Machine-learning estimates (not simulated directly).

| compound | symmetry | functional | result |
|---|---|---|---|
| C4H13InN2 | P-1, triclinic | ML-r2SCAN with spin–orbit coupling | spin-splitting coefficient α_VB 0.0000 eV Å |
| ReRb2OBr5 | R3m, rhombohedral | ML-HSE | predicted direct band gap with SOC 1.66 eV |